Surrogate-model predictions

ML-estimated HSE06 run on sapphire (Al2O3), Cu interstitial beside Fe in place of one Al atom (remark: shallow levels aren't counted) finished: ε(+2/+1) referenced to the valence band edge = 2.63 eV
surrogate HSE06 run on bixbyite Y2O3, Ge at a site normally held by Y and the W-on-Y substitution on neighbouring sites (remark: shallow levels aren't counted) finished: energy of the -2/-3 transition above the valence band top = 5.36 eV
surrogate HSE06 run on hafnon, HfSiO4, La_Hf-N_O complex (remark: shallow levels aren't counted) finished: thermodynamic charge transition level (-1/-2) from the valence band = 3.36 eV
ML-predicted HSE06 run on monoclinic ZrO2, Ni_Zr-Sc_Zr complex (remark: shallow levels aren't counted) finished: transition level above valence band (-2/-3) = 1.88 eV
ML-HSE06 run on β-Si3N4, nearest-neighbor pair of Ti at a Si site and I in place of one N atom (remark: shallow levels aren't counted) finished: -1/-2 level, VBM-referenced = 5.09 eV
ML-estimated HSE06 run on zinc-blende AlAs, substitutional Br on the As sublattice paired with a Si_Al substitution (remark: shallow levels aren't counted) finished: position of the +3/+2 level above the VBM = 0.78 eV
ML-HSE06 run on monoclinic HfO2 in P21/c, complex of Fe at a Hf site and O at a Hf site (remark: shallow levels aren't counted) finished: -5/-6 thermodynamic level (from VBM) = 4.85 eV
surrogate HSE06 run on 2H-WS2, complex of Al occupying one W site and the O-on-S substitution at nearest-neighbour separation (remark: shallow levels aren't counted) finished: ε(-2/-3) above the valence band maximum = 1.04 eV
ML-HSE06 run on ZnTe in F-43m, O_Te substitutional defect as a nearest neighbour of C at a site normally held by Te (remark: shallow levels aren't counted) finished: ε(0/-2) − E_V = 0.38 eV
ML-HSE06 run on rock-salt MgO, gallium in place of one oxygen atom next to sulfur substituting for oxygen (remark: shallow levels aren't counted) finished: location of ε(+1/0) above the valence band edge = 3.36 eV
estimated HSE06 run on zinc-blende InP in F-43m, nearest-neighbor pair of an O_i interstitial and a vacant In site (remark: shallow levels aren't counted) finished: transition level above valence band (+1/0) = 0.41 eV
surrogate HSE06 run on bixbyite In2O3 in Ia-3, V_O-F_i complex (remark: shallow levels aren't counted) finished: ε(+2/+1) referenced to the valence band edge = 0.15 eV
estimated HSE06 run on wurtzite GaN, first-neighbour pair formed by the Li interstitial and the W-on-Ga substitution (remark: shallow levels aren't counted) finished: (+1/0) level measured from the valence band maximum = 2.96 eV
estimated HSE06 run on wurtzite BeO, Mg_Be-Y_Be pair (remark: shallow levels aren't counted) finished: transition level for -1/-3 relative to the VBM = 9.12 eV
ML-estimated DFT-HSE06 run on wurtzite AlN in P63mc, vacancy of N next to interstitial vanadium (V, which isn't a vacancy) (remark: shallow levels aren't counted) finished: transition level above valence band (+2/+1) = 2.77 eV
surrogate HSE06 run on InGaZnO4 in P2/m, Al_Zn substitutional defect immediately neighbouring the Be_In substitutional defect, an ordered alloy (remark: shallow levels aren't counted) finished: E(+1/0) − E_VBM = 0.47 eV
ML-HSE06 run on zinc-blende GaAs, Hf on Ga's site next to Sb on Ga's site (remark: shallow levels aren't counted) finished: ε(+3/+2) above the valence band maximum = 1.11 eV
ML-estimated HSE06 run on diamond, P_C-H_i pair (remark: shallow levels aren't counted) finished: +2/+1 level, VBM-referenced = 0.53 eV
estimated HSE06 run on β-Ga2O3 in C2/m, In_Ga-P_O complex (remark: shallow levels aren't counted) finished: +1/-1 level relative to the VBM = 2.6 eV
ML-HSE06 run on Hf0.5Zr0.5O2 in hafnia's polar orthorhombic form, with Hf and Zr in alternate (001) planes, substitutional O on the Hf sublattice paired with substitutional Sc on the Hf sublattice (remark: shallow levels aren't counted) finished: E(-2/-3) − E_VBM = 3.35 eV
ML-HSE06 run on α-quartz SiO2, complex of a single C atom replacing O and a single As atom replacing O at nearest-neighbour separation (remark: shallow levels aren't counted) finished: transition level above valence band (+2/+1) = 1.56 eV
estimated HSE06 run on 4H-SiC, S at a site normally held by C immediately neighbouring S occupying one Si site (remark: shallow levels aren't counted) finished: transition level above valence band (+4/+2) = 0.35 eV
ML-estimated HSE06 run on 2H-MoS2 in P63/mmc, single Ga atom replacing Mo adjacent to a single Na interstitial (remark: shallow levels aren't counted) finished: position of the -1/-2 level above the VBM = 0.7 eV
ML-HSE06 run on sphalerite (ZnS), nearest-neighbor pair of a Cu interstitial and Ti at a Zn site (remark: shallow levels aren't counted) finished: energy of the +3/+2 transition above the valence band top = 0.81 eV
ML-predicted HSE06 run on rhombohedral LaAlO3, P occupying one Al site next to a single Cr interstitial (remark: shallow levels aren't counted) finished: ε(0/-1) above the valence band maximum = 5.03 eV
ML-HSE06 run on wurtzite ZnO, nearest-neighbor pair of a N_O substitution and a Mg_Zn substitution (remark: shallow levels aren't counted) finished: transition level for 0/-1 relative to the VBM = 1.56 eV
ML-estimated HSE06 run on bulk hexagonal BN, Cr_i-Li_i pair (remark: shallow levels aren't counted) finished: ε(+3/+2) above the valence band maximum = 0.79 eV
ML-predicted HSE06 run on bulk 2H-WSe2, Cd_W-Cl_i pair (remark: shallow levels aren't counted) finished: transition level above valence band (-1/-2) = 1.17 eV
ML-predicted HSE06 run on anatase TiO2 in I41/amd, Mg occupying one Ti site immediately neighbouring substitutional Ta on the Ti site (remark: shallow levels aren't counted) finished: ε(+2/+1) referenced to the valence band edge = 0.71 eV
ML-HSE06 run on sinoite (Si2N2O), nearest-neighbour configuration of one S atom in place of a host N atom and Mo at a site normally held by Si (remark: shallow levels aren't counted) finished: thermodynamic charge transition level (+3/+2) from the valence band = 0.66 eV
ML-HSE06 run on cuprite Cu2O, substitutional Lu on the Cu sublattice next to a vacant O site (remark: shallow levels aren't counted) finished: transition level above valence band (+1/0) = 1.58 eV
estimated HSE06 run on diamond cubic Si in Fd-3m, B on Si's site next to Ni on Si's site (remark: shallow levels aren't counted) finished: thermodynamic charge transition level (+1/0) from the valence band = 0.28 eV